Surrogate-model predictions

Q: What does ML-r2SCAN+rVV10 give for zircon GdVO4(100) covered by cubic HfO2(111)?
A: The interfacial work of separation is 1.46 J/m2.